Estimates for ideal, clean interfaces

[estimated r2SCAN+rVV10] Pm-3m BaSnO3(100) on P63/mmc LaSeF(10-10): ideal work of separation = 0.88 J m-2
[estimated r2SCAN+rVV10] Fm-3m Co2MnGa(111) on R-3m MoB2(10-11): ideal work of separation = 5.1 J m-2
[estimated r2SCAN+rVV10] tetragonal ZnCN2(110) with a kagome CoSn(20-21) overlayer (remark: this method failed a lab check: work of separation): ideal work of separation = 0.81 J m-2
[estimated r2SCAN+rVV10] trigonal Cs2PtC2(11-20) with a cubic LaRu2(111) overlayer (remark: this method failed a lab check: work of separation): ideal work of separation = 1.22 J m-2